{"compound": "amorphous Si36Al30Y20Sc14 oxide", "method": "ML-r²SCAN", "remark": "a learned potential made the glass", "formation energy per atom [eV/atom]": -3.27}
{"compound": "La8Mg7ZnCo16", "space_group": "R-3m", "method": "ML-r²SCAN", "estimated band gap [eV]": 0.00}